hexagonal Cr1 O6 Sr2 V1 (P63/m, No. 176) was studied in ML-r2SCAN+U, where its hole density of states mass equals 9.9 m_e.
monoclinic In7 La24 Lu1 O48 (Cm, No. 8) was studied in ML-r²SCAN, where its reflectance below the gap equals 0.114.
cubic O1 Sn3 Ti1 (Pm-3m, No. 221) was studied in ML-r²SCAN, where its rms Fermi velocity equals 6.04 ×10⁵ m/s.
Within ML-r²SCAN, La6Co4Bi3Pd12Pt2 (Immm) is found to have an interband ε2 (1.25 eV) of 28.7.